Estimates, from a fitted model

For each compound: ML-estimated volume per atom [Å³]; ML-estimated θ_D [kelvin]; ML-estimated formation enthalpy [eV atom⁻¹]; ML-estimated Young modulus [GPa]; ML-estimated thermal conductivity κ [W/(m K)]
I-4 SrHgHf4(SN)4 17.3 283 -1.63 133 2.05
MgBH4ClO4 10.0 453 -1.80 56 2.30
Ca<sub>2</sub>Ge<sub>5</sub>Pt<sub>3</sub> 18.7 252 -0.73 92 11.1
Cs2TeN6O18 15.0 202 -0.61 21.0 1.16
NaH<sub>2</sub>La<sub>3</sub>SCl<sub>2</sub>O<sub>4</sub> 17.1 279 -2.71 69 1.44
P-1 H<sub>6</sub>C<sub>2</sub>SBr<sub>4</sub>O 16.7 159 -0.33 10.9 1.01
ZrGe<sub>6</sub>Ir<sub>6</sub> 15.3 307 -0.47 230 7.0
W<sub>0.92</sub>F<sub>0.08</sub> 15.4 335 -0.09 354 35.7